Machine-learning estimates, not calculations

Q: What does ML-predicted HSE06 give for a pair made of interstitial F and interstitial vanadium in 4H-silicon carbide (remark: shallow levels aren't counted)?
A: The transition level above valence band (+1/0) is 1.92 eV.

Q: What does ML-HSE06 give for Zn occupying one In site and the Li interstitial side by side in zinc-blende InP (F-43m)?
A: The energy released by the reaction Zn_In(-1) + Li_i(+1) → Zn_In–Li_i(0) is 0.45 eV.

Task: estimate the ML-predicted HSE06 result for Zr substituting Zn and migrating via a Zn vacancy with charge 0 in ZnO (wurtzite).
Answer: migration barrier 1.53 eV

Task: estimate the surrogate HSE06 result for a complex of substitutional N on the As sublattice and a Ni atom at an interstitial site in zinc-blende GaAs (remark: shallow levels aren't counted).
Answer: depth of the +1/0 level below the CBM 1.26 eV

Q: What does ML-predicted HSE06 give for the +1 state of B atom at an interstitial site in HfO2 (P21/c) (monoclinic)?
A: The diffusion barrier is 1.42 eV.

Task: estimate the ML-HSE06 result for interstitial Ni beside a Ba_Ge substitution in quartz-type GeO2.
Answer: E_B (neutral) 3.85 eV

Task: estimate the ML-predicted HSE06 result for barium migration by the interstitial mechanism in HfSiO4 (I41/amd) (zircon-type, charge +2).
Answer: migration barrier 0.71 eV

Q: What does estimated r2SCAN give for diffusing F interstitials in charge state +1 in bixbyite Sc2O3?
A: The rate-limiting migration barrier is 2.16 eV.

Task: estimate the estimated HSE06 result for the Al_Sn-Cu_i pair in rutile SnO2 (P42/mnm).
Answer: neutral binding energy 3.03 eV

Q: What does estimated HSE06 give for substitutional Hf on the Al sublattice next to a Cu interstitial in rhombohedral LaAlO3?
A: The binding energy (positive if they attract) (Hf_Al(+1) + Cu_i(+2) → Hf_Al–Cu_i(+3)) is -0.24 eV.

Task: estimate the ML-HSE06 result for a complex of Zr on the Si sublattice and Cr at an interstitial site at nearest-neighbour separation in β-Si3N4 (P63/m).
Answer: binding energy of the neutral pair 0.95 eV

Q: What does estimated HSE06 give for Zn on Y's site next to interstitial Na in bixbyite Y2O3 (remark: shallow levels aren't counted)?
A: The transition level above valence band (0/-2) is 4.94 eV.

Task: estimate the ML-predicted HSE06 result for an O_N substitution next to silicon substituting for nitrogen in wurtzite AlN.
Answer: fixed-charge binding energy for O_N(+1) + Si_N(+2) → O_N–Si_N(+3) -0.68 eV

Task: estimate the surrogate HSE06 hybrid DFT result for nitrogen incorporated on the oxygen sublattice paired with vanadium in an interstitial position in A-type lanthanum oxide (remark: shallow levels aren't counted).
Answer: transition level (+2/+4) above Ev 1.61 eV

Task: estimate the ML-estimated HSE06 result for iron on the aluminum site paired with substitutional silicon on the aluminum sublattice in α-Al2O3.
Answer: binding energy (positive if they attract) (Fe_Al(-2) + Si_Al(+1) → Fe_Al–Si_Al(-1)) 1.19 eV

Q: What does ML-r2SCAN give for the Re_N–V_N complex in TaN (WC-type)?
A: The activation energy for migration is 4.89 eV.